Estimates, from a fitted model

ML-estimated elastic constant C11 [GPa]:
Ge0.96Sn0.05Se: 72
AgCs2I6Sb: 33
RuFe5: 240
MgFe2: 160
KCaF3: 110
PbMg0.1Nb0.9O3 (Pm-3m): 200
CrAu2 (P6422): 170
Mo3Sb3.3Te3.7: 160